Machine-learning estimates, not calculations

[ML-r²SCAN+rVV10] cubic Cs₂PtCl₆ (100)/orthorhombic BiVO₄ (010) interface: ideal work of separation (W_sep) = 0.2 J m-2
[ML-r²SCAN+rVV10] LaOBr (001)–RuAl (110) interface (remark: this method failed a lab check: a work of adhesion's change between two substrates): separation work = 0.5 J m-2
[ML-r²SCAN+rVV10] B2 HoRh (100)/hexagonal TaSi₂ (101̄0) interface: ideal work of separation (W_sep) = 4.6 J m-2
[ML-r²SCAN+rVV10] hexagonal Be (0001)/hexagonal Mg (101̄1) interface: ideal work of separation (W_sep) = 2 J m-2